Estimates for ideal, clean interfaces

Within ML-r2SCAN+rVV10, W(110) on Co2Si-structured Ni2Si(100) (remark: this method has passed no lab check, and failed one on pairs that react) is found to have a work of separation of 4.4 J m⁻².
Be(0001) on Ti-ended Ti5Si3(10−11) (Mn5Si3 structure) was studied in ML-r2SCAN+rVV10 (remark: this method has passed no lab check, and failed one on pairs that react), where its work of separation equals 3 J m⁻².
Within ML-r2SCAN+rVV10, YSe(100) (Fm-3m) on TiGe2(111) (Fddd) is found to have a work of separation of 1.4 J m⁻².
ZrNi3(10-10) (P63/mmc) on YSi2(10-11) (P6/mmm) was studied in ML-r2SCAN+rVV10, where its work of separation equals 3.4 J m⁻².